Neither calculated nor measured, every value below is a machine-learned model's estimate of what the named method would find. Some random noise has been added.

If ML-DFT-HSE06 is used for Cr on Si's site next to interstitial H in diamond cubic Si (Fd-3m), the resulting binding energy (positive if they attract) (between neutral defects) is 2.54 eV.
For the binding energy of the complex for neutral defects (isolated defects minus complex) of a nearest-neighbor Cr_Ge–O_Ge pair in zinc-blende GeSi (an ordered alloy), ML-DFT-HSE06 yields 1.16 eV.
Note that the ML-DFT-HSE06 incremental binding energy (separate cluster and interstitial minus the combined complex, all neutral) for the complex formed when an interstitial zinc atom joins the N2V complex in Si is about 3.9 eV.
Using ML-DFT-HSE06, we find that the total complex binding energy (summed formation energies of the neutral constituents minus that of the neutral cluster) for the Si2P2V complex in diamond-cubic germanium is 2.6 eV.
The value we adopt for the ML-DFT-HSE06 sequential binding energy (energy with which the preformed neutral cluster holds one further neutral interstitial) of one hafnium atom in an interstitial position bound to a dopant-vacancy complex of composition Te3V in Si (silicon) is 1.62 eV.
The ML-DFT-HSE06 prediction for the binding energy E_b for neutral defects (positive if bound) of Cd on Si's site next to Sc on Si's site in diamond cubic Si (Fd-3m) is about 1.4 eV.
Modelling a monovacancy with three S and one B substituted in its first shell in diamond cubic Si (Fd-3m) (remark: all defects neutral) with ML-DFT-HSE06, one finds that the cumulative binding energy is 9.5 eV.
